ML-r2SCAN+rVV10 gives C9H9N3O5 [P21] an effective mass (holes) of 8.9 m0.